Source of all values: a machine-learned model estimating the named method's output, not calculations or measurements. Some random noise has been added.

The segregation energy (best interface site versus semiconductor bulk, negative values favour pile-up) that ML-estimated r2SCAN assigns to a substitutional N atom sitting between the TiIr3 film and the Si (001) surface (remark: an idealized interface) is about -1.6 eV.
Note that the ML-estimated r2SCAN interfacial work of separation for Mo-terminated Mo2B (001) coated with In (101), with N at 6.0 atoms per nm² at the boundary (remark: not checked against measurements) is 1.06 J/m^2.
The value we adopt for the ML-estimated HSE06 binding energy (positive if they attract) (between neutral defects) of the Sb_O-Mn_Zn associate in ZnO is 2.0 eV.
The value we adopt for the ML-estimated r2SCAN interface segregation energy (lowest-energy interface site minus semiconductor bulk site) of Fe at an interstitial site in the interfacial region of V3Si/Si (110) (remark: an idealized interface) is -2.7 eV.
The ML-estimated r2SCAN+rVV10 result for the work of separation of the Ga (010)/WSi2 (001) junction incorporating an amount of F equivalent to 0.40 ML (remark: this method has passed no lab check, and failed one on pairs that react) is about 1.1 J/m^2.
The entry for Li<sub>i</sub>-La<sub>In</sub> in CuAu-type GaInAs<sub>2</sub> (an ordered alloy) records the ML-estimated HSE06 binding energy (positive if they attract) (between neutral defects) as 0.6 eV.
If ML-estimated r2SCAN is used for the B_i defect at the Nb3Rh/Si (110) interface (remark: an idealized interface), the resulting bulk-to-interface segregation energy is -2.5 eV.
Within the ML-estimated r2SCAN approximation, the separation energy per unit area (after relaxation, impurity kept on the side that minimizes the energy) for an overlayer of Sb (0001) on TaN-terminated ε-TaN-type TaN (11-21) with Mn at 1.22 monolayer coverage at the buried interface (remark: not checked against measurements) takes the value 2.68 J/m^2.
